- triclinic YScZn6 [P1]: ML-r²SCAN plasma frequency 4.13 eV
- cubic MoCrMnGa [F-43m]: ML-r²SCAN plasma frequency 3.32 eV
- monoclinic CaBiP2 [Pm]: ML-r²SCAN plasma frequency 1.72 eV
- tetragonal Ni3SnTe7RhAu [P4mm]: ML-r²SCAN plasma frequency 2.59 eV